| Formula | Space group | Functional | Remark | Result |
|---|---|---|---|---|
| triclinic C10H14TeF3N5O2La | P-1 | ML-r²SCAN+rVV10 | - | predicted electronic band gap 1.93 eV |
| rhombohedral B4CsPa3 | R-3m | ML-r²SCAN+rVV10 | - | K_0 66 GPa |
| monoclinic CuO8RhSe2 | C2/m | ML-r2SCAN meta-GGA | without LO-TO splitting | top zone-centre optical mode 870 cm^-1 |
| monoclinic C4H6NiO6 | P21/c | ML-r²SCAN+rVV10 | - | effective mass of holes 5.8 m₀ |